ML estimates for materials that may not exist (not first-principles results)

Within ML-r²SCAN, Al₂IrLi₂FeMn₂ (No. 115) is found to have a σ_abs/V for a small spherical nanoparticle in water at λ = 400–700 nm of 16.7 μm²/μm³.

Within ML-r²SCAN, Au₂Fe₄Ir (No. 166) is found to have a σ_abs/V for a small spherical nanoparticle in water at λ = 400–700 nm of 15.3 μm²/μm³.

Ru₇IrSn₈Sr₆ (No. 34) was studied in ML-r²SCAN, where its σ_abs/V for a small spherical nanoparticle in water at λ = 400–700 nm equals 19.3 μm²/μm³.

Within ML-r²SCAN, OsO3 (Pm-3m) is found to have a σ_abs/V for a small spherical nanoparticle in water at λ = 400–700 nm of 45.9 μm²/μm³.

Within ML-r²SCAN, In₃ZnNb₃ (No. 12) is found to have a σ_abs/V for a small spherical nanoparticle in water at λ = 400–700 nm of 11.8 μm²/μm³.

Hf5Mg2Al3In3Pd9 (F-43m) was studied in ML-r²SCAN, where its σ_abs/V for a small spherical nanoparticle in water at λ = 400–700 nm equals 16.1 μm²/μm³.

Within ML-r²SCAN, Cu11Ag6Au3 (C2/m) is found to have a σ_abs/V for a small spherical nanoparticle in water at λ = 400–700 nm of 30.0 μm²/μm³.

Ba₃NTe (No. 194) was studied in ML-r²SCAN, where its σ_abs/V for a small spherical nanoparticle in water at λ = 400–700 nm equals 7.33 μm²/μm³.